Cd3Zn12CaTe16 (cadmium zinc calcium telluride) [I-4m2], (100) surface by ML-r2SCAN meta-GGA => surface energy 0.31 J/m²
PuSe2 [Ibam], (110) surface by ML-r2SCAN+rVV10 => surface energy 0.60 J/m²
SrPtNi intermetallic [F-43m], (100) surface by ML-r2SCAN meta-GGA => surface energy 0.69 J/m²
Sr3CaCu2O6 [Cm], (021) surface by ML-r2SCAN meta-GGA => surface energy 0.98 J/m²